Q: What does ML-DFT (r2SCAN) give for Bi2SrPtO6 in P21/c, #14?
A: The hole effective mass is 2.2 m0.

Task: estimate the ML-r2SCAN with HSE06 band edges result for a Li_Cu center in copper selenophosphate in I-42m, #121 (growth conditions giving the lowest defect formation energy) (remark: further charges may be stable).
Answer: energy of defect formation with the Fermi level at the gap centre 0.1 eV